Note: every value here is a machine-learned estimate of the named method's result; none was calculated or measured. Some random noise has been added.

For a system consisting of the Mo(110)/B-terminated TiB2(0001) boundary decorated with S at an areal density of 11.1 nm^-2 (remark: this method has passed no lab check, and failed one on pairs that react), the estimated r2SCAN+rVV10 film-substrate work of separation (including relaxation, with the impurity remaining on the surface where it is more stable) is 0.6 J/m².
Based on estimated HSE06 hybrid DFT, the neutral binding energy (referenced to the two isolated neutral defects, positive if pairing is favoured) for the Al adatom and an adsorbed Cr atom on neighbouring sites in 1L WSe2 is estimated at 0.15 eV.
For Si-site Sb paired with Ge-site Nb in zincblende SiGe (F-43m, No. 216, ordered alloy phase), estimated HSE06 hybrid DFT gives the binding energy (positive if they attract) (between neutral defects) as 1.2 eV.
Going by estimated r2SCAN meta-GGA, the work of separation for the interface between Ca(111) and TaN-terminated Ta2N(-12-11) containing C at an areal density of 4.9 nm^-2 (remark: not checked against measurements) should be 2.5 J/m².
